Machine-learning estimates for known or invented materials (not first-principles results)

ML-r2SCAN+rVV10 with HSE06 band edges predicts that cubic Pb(110) deposited on rhombohedral RbLaO₂(101̄4), coincidence cell 2 (remark: this method failed a lab check) has a Schottky barrier Φ_n of 2.17 eV.

ML-r2SCAN predicts that Bi₃Sr deposited on Al₂O₃ (remark: a learned potential made the glass) has a work of separation W_sep without relaxation of 1.12 J m-2.

ML-r2SCAN gives the (001) surface of Ta₄Sr₃O₁₃ (No. 2) a surface formation energy of 0.78 J m-2.

ML-r2SCAN gives Al₄NiFe₃ (No. 51) an ω_p of 2.41 eV.

ML-r2SCAN gives the zinc–iron anti-site defect pair in Zn₃Fe (No. 136) (charge: 0) an energy cost of swapping two nearby atoms of 0.74 eV.

ML-r2SCAN+rVV10 with HSE06 band edges predicts that P42/nmc ZrO2(101) on Cmcm SnSe(010) has a valence-band offset (ZrO₂ minus SnSe) of -3.81 eV.

ML-r2SCAN predicts that a dilute Mo solute in Au (Fm-3m) has a ΔH_sol (elemental solute reference) of 1.35 eV.

ML-r2SCAN+rVV10 gives ZrS₂ monolayer/Cu(110) an ideal work of separation (unrelaxed) of 1.32 J m-2.

ML-r2SCAN gives the (112) surface of IrCo₅Ta₂ (No. 123) a surface formation energy of 2.64 J m-2.

ML-r2SCAN+rVV10 predicts that the (112) surface of ZnBeSe₂ (No. 115) (from the bulk band edges) has a valence band maximum below the vacuum level of 5.98 eV.

ML-r2SCAN+rVV10 predicts that a-SiN₁.₃₈₁ (mass density 2.895 g cm⁻³) (remark: a learned potential made the glass) has a formation energy per atom of -1.02 eV atom⁻¹.

ML-r2SCAN gives Ga₃CrLi₉C₃N₄ (No. 164) an enthalpy of formation of -0.42 eV atom⁻¹.

ML-r2SCAN predicts that Pt₃Si in contact with InGaAs₂(001) has a specific interfacial energy of 0.51 J m-2.

ML-r2SCAN+rVV10 gives a-Ta-Hf-Bi-Al-O (cation ratio Ta:Hf:Bi:Al = 50:26:18:6) (remark: a learned potential made the glass) a formation energy per atom of -2.99 eV atom⁻¹.

an ML model of a dielectric-dependent hybrid+SOC gives β-Al₁.₅In₀.₂₅Ga₀.₂₅O₃/β-Al₁.₂₅Ga₀.₇₅O₃, pseudomorphic on β-Ga₂O₃(2̄01) (remark: this method failed a lab check) a conduction-band offset (β-Al₁.₂₅Ga₀.₇₅O₃ minus β-Al₁.₅In₀.₂₅Ga₀.₂₅O₃) of 0.00 eV.

ML-r2SCAN gives La3GdSc4Ge6O24 (P2/c) an effective mass (holes) of 6.3 m_e.

ML-HSE06 predicts that Ac6Br2ClF15 (P21) has an electronic contribution to the dielectric constant of 2.74.

ML-r2SCAN+rVV10 predicts that a-Nb-W-Hf-O (cation ratio Nb:W:Hf = 65:22:13) (remark: a learned potential made the glass) has a ρ of 4.80 g/cm^3.

ML-r2SCAN gives the (0001) surface of BaCu5GaP2 (R-3m) an electron work function of 1.97 eV.

ML-r2SCAN+rVV10 predicts that R-3m RbLaO2(10-14) on Cmcm ZrTe5(010) (remark: this method failed a lab check) has a W_sep of 0.27 J m-2.

ML-r2SCAN+rVV10 with HSE06 band edges gives In on the Be site (In_Be) in BeCd₃Se₄ (No. 215) (in the growth that favours it most) (remark: further charges may be stable) a midgap formation energy of -0.44 eV.

ML-r2SCAN predicts that VMn2Sn3 (P4mm) has a compression modulus of 66 GPa.

ML-HSE06 gives amorphous gallium-germanium-silicon-tellurium (20 at.% Ga, 46 at.% Ge, 9 at.% Si and 25 at.% Te) (remark: a learned potential made the glass) a predicted E_g (without band tails) of 1.57 eV.

ML-r2SCAN gives Ni₂YCaGe₄ (No. 38) a shear modulus of 45.1 GPa.